Machine-learning estimates, not calculations

At the ML-predicted HSE06 level, the first-neighbour pair formed by B substituting for Be and Cl at an interstitial site in wurtzite BeO (P63mc) (remark: shallow levels aren't counted) shows a location of ε(-2/-4) above the valence band edge of 8.63 eV.